Machine-learning estimates for real and hypothetical materials.

1. Tl₂SiO₃ (#2), (100) facet: ML-r2SCAN meta-GGA ionization energy 5.2 eV
2. YB₂Mg (#166): ML-r2SCAN, quasi-harmonic to first order mean linear thermal expansion at 300 K by r2SCAN 10 10⁻⁶/K
3. amorphous Si62Sr38 oxynitride with 45% N: ML-r2SCAN+rVV10 (remark: a learned potential made the glass) formation energy -2.3 eV/atom
4. La3CuSb4O13 (P-4), La migration by the vacancy mechanism, charge: 3, path: the easiest: ML-r2SCAN on a learned potential's paths migration barrier 2.4 eV
5. Rb2Ba3H8 (Pmn21): ML-r2SCAN meta-GGA mean electron effective mass 0.9 m_e
6. melt-quenched amorphous 42Al₂O₃·25.9Na₂O·10.7La₂O₃·21.4SiO₂: ML-r2SCAN with HSE06's shift (remark: a learned potential made the glass; this method failed a lab check) predicted Tauc gap 5.8 eV
7. Fm-3m Mg2Si(111) on Pbam Pb3O4(100): ML-r2SCAN+rVV10 (remark: this method failed a lab check) work of separation 1.7 J/m²
8. GaHfF₇ (#1): ML-r2SCAN meta-GGA (remark: without LO-TO splitting) highest zone-center phonon frequency 686 cm-1
9. amorphous Ge2Nb2O9 on GaN: ML-r2SCAN with hybrid band edges (remark: a learned potential made the glass; this method failed a lab check) electron barrier 1.1 eV
10. In₃AlSb₄ (#121), (102) facet: an ML model of the study of adsorption in HSE06 (starting from r2SCAN+rVV10's structures) adsorption energy of NH3 by HSE06 -1.0 eV
11. Sr2Zr7O16 (R-3): ML-r2SCAN meta-GGA mean linear thermal expansion at 300 K 7 ppm/K
12. amorphous Sb26As28Te46: ML-r2SCAN with HSE06's shift (remark: a learned potential made the glass; this method failed a lab check) predicted Tauc gap 0.6 eV
13. Tl(0001) coating on β-gallia-type Ga₂O₃(010): ML-r2SCAN+rVV10 with HSE06 band edges electron barrier 1.2 eV
14. Cr3Si on diamond(111): ML-r2SCAN meta-GGA interface energy 4.0 J/m²
15. R3̄m Sr₃P₂O₈(0001)/Fd3̄m Ge(110) interface: ML-r2SCAN+rVV10 (remark: this method failed a lab check) work of separation 0.3 J/m²
16. CaCu₂O₂ (#92): ML-r2SCAN+U mean electron effective mass 0.7 m_e
17. Be₂Ge₅N₈ (#31), nickel at the beryllium position: ML-r2SCAN with HSE06 band edges (remark: further charges may be stable) transition level above valence band (0/-1) 3.2 eV
18. MnAg₂In (#225): ML-r2SCAN meta-GGA phonon-limited resistivity at 300 K 9 μΩ cm
19. Fm-3m AcH2(110) on Cc Cu2GeS3(010): ML-r2SCAN+rVV10 with HSE06 band edges (remark: this method failed a lab check) electron barrier 0.2 eV
20. TiSe₃O₈ (#206), (111) facet: ML-r2SCAN+rVV10 surface energy 0.6 J/m2
21. MgTi5Zn6 (Immm): ML-GGA-PBEsol phonon-limited resistivity at 300 K 54 μΩ cm
22. BeNb₃O₆ (#115): ML-GGA-PBEsol shear modulus 89 GPa
23. amorphous Ni63Ti21La16 oxide: ML-r2SCAN with HSE06's shift (remark: a learned potential made the glass; this method failed a lab check) predicted Tauc gap 4.1 eV
24. Au₃W₂ (#167), (011̄2) facet: ML-r2SCAN meta-GGA work function 4.9 eV